Estimates from a network trained on simulations for possibly hypothetical materials (not first-principles results).

Formula & Space group & Method & Remark & Predicted energy gap [eV] \\
\hline
C₁₆H₁₃IO₃ & P1̄ & ML-HSE06 hybrid DFT & - & 3.61 \\
Ir₂VSc₃O₉ & P6₃/mmc & ML-HSE06 hybrid DFT & - & 1.47 \\
NiSi₂O₅ & Pbcn & ML-HSE06 hybrid DFT & - & 5.17 \\
ZnCo₅O₆ & C2/m & ML-G0W0@HSE06 with spin-orbit coupling & - & 3.16 \\
CrInZnNaN₄ & Pc & ML-HSE06 hybrid DFT & - & 2.18 \\
Nd2CoTi3O10 & I-42d & ML-HSE06 hybrid DFT & 4f levels left out & 3.24 \\
Ti₂Cr₅SiCu₂ & P4/mbm & ML-HSE06 hybrid DFT & - & 0.00 \\
Ag₄Nb₃Sb₂PO₁₆ & R3̄m & ML-HSE06 hybrid DFT & - & 2.46 \\
C₁₆H₁₃BN₂ & P2₁ & ML-HSE06 hybrid DFT & - & 3.03 \\
V₂LuK₂RbO₈ & P3̄m1 & ML-DD-RSH-CAM with spin-orbit coupling & - & 7.13 \\
V₄Si & C2/c & ML-HSE06 hybrid DFT & - & 0.00 \\
Y₈Ge₃Te₄S & R3̄m & ML-HSE06 hybrid DFT & - & 0.00 \\
La₄GeAsSe₂ & P2/m & ML-HSE06 hybrid DFT & - & 0.00 \\
BiSiO₃Cl & C2/m & ML-HSE06 hybrid DFT & - & 4.85 \\
Sb₂O₅ & Cmcm & ML-HSE06 hybrid DFT & - & 2.27 \\
UMg₃N₄ & P1̄ & ML-G0W0 with spin-orbit coupling & - & 2.65 \\
Dy₁₀BaS₁₆ & P1̄ & ML-HSE06 hybrid DFT & 4f levels left out & 2.59 \\
NbLi₆Sb₁₇O₄₈ & P1 & ML-HSE06 hybrid DFT & - & 3.06 \\
ThTb₃N₄ & Cmmm & ML-HSE06 hybrid DFT & 4f levels left out & 0.00 \\
Bi2MgS4 & R-3m & ML-HSE06 hybrid DFT & - & 1.73 \\
ZnBaSe₂ & P4₂/m & ML-HSE06 hybrid DFT & - & 2.69 \\
AlRh₂As & Pmn2₁ & ML-HSE06 hybrid DFT & - & 0.00 \\
Si20H8F6O6 & P-1 & ML-HSE06 hybrid DFT & - & 2.13 \\
ZnHg₃S₄ & P4̄3m & ML-HSE06 hybrid DFT & - & 1.02 \\
FrTlCaBr6 & P312 & ML-HSE06 hybrid DFT & - & 2.79 \\
TcAu₇MgSb₇F₄₈ & P1 & ML-HSE06 hybrid DFT & - & 2.34 \\
Tl3SbS4 & I-43m & ML-DD-r²SCANH with spin-orbit coupling & - & 2.31 \\
MgAu2SnS4 & P-4 & ML-evGW0 & - & 2.97 \\
ZnNb₂Mg₅O₁₁ & P2₁ & ML-HSE06 hybrid DFT & - & 5.14 \\
ErSi₂HgN₅ & Cmc2₁ & ML-HSE06 hybrid DFT & 4f levels left out & 1.87 \\
TaSn₂N₃ & P31m & ML-HSE06 hybrid DFT & - & 0.00 \\
Ge₅Te₄S & I4/mmm & ML-HSE06+D3 & - & 0.18 \\